Compound, Space group, Method, Predicted volume deformation potential of the minimum direct band gap [eV]
Mg4Te2O9, C2/c, ML-r2SCAN+U, -2.1
W₂Si₃As₃S₄, #149, ML-r²SCAN, 0.8
NiZrIrAl, #216, ML-r²SCAN, -0.1
KYP4O12, C2/c, ML-r²SCAN, -3.7
VBi₃TeBr₁₂, #2, ML-r2SCAN+rVV10, 0.9
Ba₂LaSbSe₅, #36, ML-r2SCAN+rVV10, 2.2
Na₂HgCl₄ (disodium tetrachloromercurate), #62, ML-r2SCAN+U, 0.3
Ba₂ScO₃Cl, #129, ML-r²SCAN, 1.0